Ir2FeSe2Cl3O7 / ML-estimated Debye characteristic temperature / 330 K
Key facts about NbCsS3
• ML-estimated band gap: 1.17 electronvolts
It is known that CuFeK2F7 has an ML-estimated atomic volume of 14.14 Å³ per atom.
Here, MnSiTe has an ML-estimated incompressibility of 41.6 gigapascals.
Likewise, Al2Zn0.25Ni0.75O4 possesses an ML-estimated bandgap of 4.52 eV.
BaTi0.06Hf0.94O3 (P63/mmc)? ML-estimated band-gap energy is 4.33 electron-volts.
CdRb3K3Se4, ML-estimated thermal conductivity: 1.16 W/(m K) (RT)
Re: ML-estimated formation enthalpy of TlSb3I9Cl
It's -0.38 eV per atom.
entry: Lu2O7Zr2 | ML-estimated energy of formation | -3.7 eV/atom
The reference value for the ML-estimated highest optical phonon frequency of Rb1.44Ti5.67Mn2.33O16 is 877 cm⁻¹.
TbSbO4 (No. 141)'s room-temperature ML-estimated formation enthalpy is -2.6 eV/atom.
Ga2Zn4Se4S3 -> ML-estimated band gap: 3.07 eV